Estimated by a model fitted to DFT

estimated r2SCAN+rVV10 run on Fm3̄m Ag(100)/Fm3̄m NdSe(100) stack finished: W_sep = 1.34 J m⁻²
estimated r2SCAN+rVV10 run on Pm3̄m SrTl(110)/P6₃/mmc Cd(0001) stack finished: W_sep = 1.22 J m⁻²
estimated r2SCAN+rVV10 run on P63mc Ru7B3(0001) on P-3m1 AgScSe2(10-10) (remark: this method failed a lab check: work of separation) finished: W_sep = 2.53 J m⁻²
estimated r2SCAN+rVV10 run on Cmcm CaTi₂O₄(021)/C2/c MgGeO₃(110) stack (remark: this method failed a lab check: work of separation) finished: W_sep = 1.95 J m⁻²
estimated r2SCAN+rVV10 run on Cmc2₁ Sr₂Nb₂O₇(010)/R3̄m Ba₃V₂O₈(0001) stack finished: W_sep = 0.65 J m⁻²
estimated r2SCAN+rVV10 run on Fm3̄m Ir(100)/Pm3̄m BaZrO₃(110) stack (remark: this method failed a lab check: work of separation) finished: W_sep = 1.86 J m⁻²
estimated r2SCAN+rVV10 run on Fm-3m ThN(111) on R-3 BaSnF6(11-20) (remark: this method failed a lab check: work of separation) finished: W_sep = 3.77 J m⁻²
estimated r2SCAN+rVV10 run on P6₃/mmc La(0001)/Cmcm Hf₃AlN(021) stack finished: W_sep = 2.51 J m⁻²
estimated r2SCAN+rVV10 run on I4̄2d MgGeP₂(001)/P4̄m2 Si₃Ge(210) [diamond structure (310)] stack finished: W_sep = 1.96 J m⁻²
estimated r2SCAN+rVV10 run on P6/mmm YCu₅(0001)/I4/mcm CuAl₂(110) stack finished: W_sep = 3.51 J m⁻²
estimated r2SCAN+rVV10 run on Pm3̄m LaCd(100)/Pnma SrNbO₃(010) stack finished: W_sep = 3.06 J m⁻²
estimated r2SCAN+rVV10 run on P4₂/mnm MoO₂(101)/P6₃/mmc Dy(101̄0) stack finished: W_sep = 3.98 J m⁻²
estimated r2SCAN+rVV10 run on P6₃/mmc MoTe₂(0001)/I4̄2d AgInTe₂(110) stack finished: W_sep = 0.23 J m⁻²
estimated r2SCAN+rVV10 run on Pm3̄m TiRe(111)/R3̄m NaTmS₂(0001) stack (remark: this method failed a lab check: work of separation) finished: W_sep = 1.58 J m⁻²
estimated r2SCAN+rVV10 run on CuZn(110)–ZnF₂(100) interface (remark: this method has passed no lab check, and failed one on pairs that react) finished: W_sep = 0.39 J m⁻²
estimated r2SCAN+rVV10 run on Fm3̄m Rb₂Se(111)/Immm Li₂PdO₂(011) stack finished: W_sep = 0.47 J m⁻²
estimated r2SCAN+rVV10 run on Cmcm ScSi(010) on I-42d MgGeP2(110) (remark: this method failed a lab check: work of separation) finished: W_sep = 1.74 J m⁻²
estimated r2SCAN+rVV10 run on Mg(0001) on MoN-ended MoN(11−20) (δ-MoN structure) (remark: this method has passed no lab check, and failed one on pairs that react) finished: W_sep = 2.35 J m⁻²
estimated r2SCAN+rVV10 run on Pm3̄m BaSnO₃(110)/R3̄m CuAlO₂(011̄2) stack finished: W_sep = 1.61 J m⁻²
estimated r2SCAN+rVV10 run on P6/mmm SrPd₅(0001)/P6₃/mmc Sc₂O₂S(0001) stack (remark: this method failed a lab check: work of separation) finished: W_sep = 1.06 J m⁻²
estimated r2SCAN+rVV10 run on Im-3m Nb(110) on R-3c Ga2O3(0001) (remark: this method failed a lab check: work of separation) finished: W_sep = 2.12 J m⁻²
estimated r2SCAN+rVV10 run on Fm3̄m ZrN(100)/P6₃/mmc Re(101̄0) stack finished: W_sep = 3.21 J m⁻²
estimated r2SCAN+rVV10 run on P2₁/c Ag₂SiS₃(101̄)/Pnma SrY₂O₄(100) stack finished: W_sep = 0.78 J m⁻²
estimated r2SCAN+rVV10 run on P6̄2m Pd₂Si(0001)/R3̄m YOF(0001) stack (remark: this method failed a lab check: work of separation) finished: W_sep = 0.52 J m⁻²